Estimates, from a fitted model

Columns: ML-estimated elastic constant C12 [gigapascals]; ML-estimated formation enthalpy [eV/at.]; ML-estimated Debye temperature θ_D [K]
SnNi2P = 102 -0.43 335
Ba₄SnO₆ = 55 -2.75 296
ordered Cs₀.₅Rb₀.₅Cl = 7.9 -2.27 165
GdLaMo = 33.4 0.02 170
MnAlAs2 = 46.0 -0.42 281
SrI₃Br₅ = 7.2 -0.85 104
Ta0.71Ni0.29O2 (P42/mnm) = 183 -2.75 478
O₅Bi₃ = 36.8 -1.16 242
AlW3N7 = 176 -0.43 417
Gd₄Si₃ = 34.4 -0.81 283
CePtIn₅ = 37.9 -0.56 214
I₆Li₂Pb = 11.7 -0.85 119
Y₃TlMo₃₉ = 152 0.01 382
Pb0.6Bi0.5Hf0.5Co0.4O3 = 76 -1.98 304
HoNi₂B₂O = 125 -1.19 456
Hf₀.₂In₀.₈O₁.₉₀₉ = 131 -2.22 423
HoPt₂Hg₃ = 91 -0.58 187
AgPb₆Se₃I₆Br = 17.2 -0.57 122
Ti₀.₉₈Y₀.₀₂C₀.₉₅ = 112 -0.96 922
Te₉P₈ = 17.1 0.02 189
KZnCl₃ = 12.6 -1.82 200
O₇Tb₂Zr₂ = 106 -3.84 521
Al0.76Bi0.04Co6.32W0.88 (Pm-3m) = 173 -0.08 445
manganese diphosphide = 49.2 -0.46 709
BaTlF₃ = 27.1 -3.13 181
BaNaLi₃Dy₃F₁₅ = 43.3 -3.95 340
HoCo2Ga2C = 86 -0.46 352
Nd₀.₅Y₀.₅ = 27.2 -0.06 185
cubic Sc₀.₉₃Sm₀.₀₇O₂ (Fm3̄m, #225) = 118 -3.35 630
TeCl₆ = 4.83 -0.57 137
cubic CrSeTl (Fm3̄m, #225) = 37.1 -0.38 160
Na₂MgAl₂P₂O₁₀ = 66 -2.98 692